Machine-learning estimates, not calculations

Migration of the As interstitial in hafnium oxide (space group #14) (monoclinic, charge state +5) was studied in ML-estimated HSE06, where its migration barrier equals 2.86 eV.